Calculated results with some random noise added

- baddeleyite-type HfO2, Ca on Hf's site next to interstitial Li: approximate HSE06 (remark: the host may rearrange around Ca_Hf–Li_i(+1); the host may rearrange around Ca_Hf(0)) binding energy (positive if they attract) (Ca_Hf(0) + Li_i(+1) → Ca_Hf–Li_i(+1)) 0.35 eV
- hexagonal GaN, single Fe atom replacing Ga immediately neighbouring F at a site normally held by N: approximate HSE06 binding energy (positive if they attract) (between neutral defects) 1.14 eV
- α-quartz SiO2, 1NN complex of Sn at a site normally held by Si with the Hf-on-Si substitution: approximate HSE06 (remark: the host may rearrange around Hf_Si–Sn_Si(-1)) binding energy evaluated at the conduction band's bottom 0.3 eV
- HfZrO4 [Pc], La_Hf substitution next to Ti at a Hf site, an ordered alloy: approximate HSE06 binding energy of the complex formed via La_Hf(-1) + Ti_Hf(0) → La_Hf–Ti_Hf(-1) 0.15 eV
- 4H-SiC [P63mc], N_C-O_C pair: approximate HSE06 binding energy (positive if they attract) (N_C(+1) + O_C(+1) → N_C–O_C(+2)) -0.81 eV
- c-Si, Ga on Si's site next to a vacancy of Si: approximate HSE06 binding energy (positive if they attract) (Fermi level at mid-gap) 1.23 eV
- diamond-cubic Ge [Fd-3m], In on Ge's site next to interstitial O: approximate HSE06 binding energy (positive if they attract) (Fermi level at the valence band's top) 0 eV
- zinc-blende SiGe, interstitial F atom and one O atom in an interstitial position on neighbouring sites, an ordered alloy: approximate HSE06 (remark: F_i can rearrange into a lower defect) neutral complex dissociation energy 0.34 eV
- BN [F-43m], V_N-H_i complex: approximate HSE06 (remark: v_N–H_i can rearrange into a lower defect; v_N can rearrange into a lower defect) binding energy (positive if they attract) (v_N(+1) + H_i(0) → v_N–H_i(+1)) 3.97 eV
- β-Ga2O3, Zn occupying one Ga site directly beside Be on the Ga sublattice: approximate HSE06 binding energy evaluated at the conduction band's bottom -0.34 eV
- α-Al2O3, nearest-neighbour configuration of a single Mg atom replacing Al and a single C atom replacing O: approximate HSE06 binding energy for all-neutral constituents 3.12 eV
- w-AlN, nearest-neighbour configuration of Sc at a site normally held by Al and the S-on-N substitution: approximate HSE06 binding energy of the complex formed via S_N(+1) + Sc_Al(0) → S_N–Sc_Al(+1) 0.03 eV
- tetragonal SrTiO3 [I4/mcm], F_O substitutional defect as a nearest neighbour of the O monovacancy: approximate HSE06 (remark: sensitive to the host's soft mode; the perfect host can distort, which the reference lacks) binding energy of the +3 complex -0.34 eV
- zinc-blende CdTe, nearest-neighbor pair of Na substituting for Cd and Ag substituting for Cd: approximate HSE06 binding energy (Fermi level at the valence band's top) 0.78 eV
- bixbyite In2O3 [Ia-3], Hf on In's site next to Mo on In's site: approximate HSE06 pair binding energy (Hf_In(+1) + Mo_In(+1) → Hf_In–Mo_In(+2)) -0.42 eV
- monoclinic ZrO2, Al on the Zr sublattice next to Mg at a site normally held by Zr: approximate HSE06 (remark: the host may rearrange around Al_Zr–Mg_Zr(+1); the host may rearrange around Mg_Zr(+1)) stabilization energy of the pair in Al_Zr(0) + Mg_Zr(+1) → Al_Zr–Mg_Zr(+1) 1.09 eV
- wurtzite ZnO, Na on Zn's site next to S on O's site: approximate HSE06 (remark: Na_Zn–S_O(+5) can rearrange into a lower defect; the host may rearrange around Na_Zn–S_O(+5); Na_Zn–S_O(+5) may not be converged; a level of Na_Zn may be missing; the host may rearrange around S_O(+2)) reaction energy gain for Na_Zn(-1) + S_O(+2) + 4 h⁺ → Na_Zn–S_O(+5) 4.51 eV
- rutile SnO2 [P42/mnm], In at a site normally held by Sn immediately neighbouring the In-on-Sn substitution: approximate HSE06 equilibrium binding energy at the conduction band's bottom -0.3 eV
- zinc-blende GaAs [F-43m], nearest-neighbour configuration of the Mg_Ga substitutional defect and Be substituting for Ga: approximate HSE06 complex binding energy with E_F at mid-gap -0.08 eV